crystal  symmetry  method  result
tetragonal BaLaF5  P4/mmm, tetragonal  ML-HSE  ion-clamped dielectric constant 2.5
hexagonal GaS3  P6_3mc, hexagonal  ML-r²SCAN  m_e* 0.6 m_0